Values estimated by a neural network (not first-principles results).

compound & theory & remark & electron Schottky barrier [eV] \\
\hline
Ti3Ga/H-terminated diamond(100) interface & ML-r²SCAN with HSE06 band edges & this method failed a lab check & 4.83 \\
Mo on AlGaN2(000-1) & ML-r²SCAN with HSE06 band edges & this method failed a lab check & 1.90 \\
Ag3Sn/c-BN(110) interface & ML-r²SCAN with HSE06 band edges & this method failed a lab check & 2.05 \\
WIr3 on InAlAs2(001) & ML-r²SCAN with HSE06 band edges & this method failed a lab check & 0.64 \\
ScGa/BP(110) interface & ML-r²SCAN with HSE06 band edges & this method failed a lab check & 1.25 \\
Ta2Ni on AlN(10-10) & ML-r²SCAN with HSE06 band edges & this method failed a lab check & 2.60 \\
ZrGe/AlGaAs2(110) interface & ML-r²SCAN with HSE06 band edges & this method failed a lab check & 0.78 \\
LaC2 on diamond(110) & ML-r²SCAN with HSE06 band edges & this method failed a lab check & 4.09 \\
Mo2B/Si(111) interface, with interfacial Pt & ML-r²SCAN with HSE06 band edges & this method failed a lab check & 0.63 \\
VP/AlGaN2(0001) interface & ML-r²SCAN with HSE06 band edges & this method failed a lab check & 1.94 \\
HfRh3/diamond(111) interface & ML-r²SCAN with HSE06 band edges & this method failed a lab check & 4.22 \\
PtSn/Si(100) interface, with interfacial Zn & ML-r²SCAN with HSE06 band edges & this method failed a lab check & 0.67 \\
TaCr2/InAs(110) interface & ML-r²SCAN with HSE06 band edges & this method failed a lab check & -0.43 \\
WC on Si(001) & ML-r²SCAN with HSE06 band edges & this method failed a lab check & 0.48 \\
HfB2/diamond(111) interface & ML-r²SCAN with HSE06 band edges & this method failed a lab check & 4.35 \\
Ti3Pt5 on AlGaN2(0001) & ML-r²SCAN with HSE06 band edges & this method failed a lab check & 1.48 \\
Ti5Si3 on GaN(0001) & ML-r²SCAN with HSE06 band edges & this method failed a lab check & 0.25 \\
Cu3Se2 on Si(111), with segregated Hf & ML-r²SCAN with HSE06 band edges & this method failed a lab check & 0.29 \\
Nb3Sb/Ge(100) interface & ML-r²SCAN with HSE06 band edges & this method failed a lab check & 0.54 \\
PtGa2 on F-terminated diamond(111) & ML-r²SCAN with HSE06 band edges & this method failed a lab check & 0.74 \\
Cu2Sb/α-Ga2O3(0001) interface & ML-r²SCAN with HSE06 band edges & this method failed a lab check & 1.67 \\
LaCo5 on AlN(0001) & ML-r²SCAN with HSE06 band edges & this method failed a lab check & 2.72 \\
NbH2 on 4H-SiC(000-1) & ML-r²SCAN with HSE06 band edges & this method failed a lab check & 1.18 \\
HfGe2/6H-SiC(0001) interface & ML-r²SCAN with HSE06 band edges & this method failed a lab check & 0.84 \\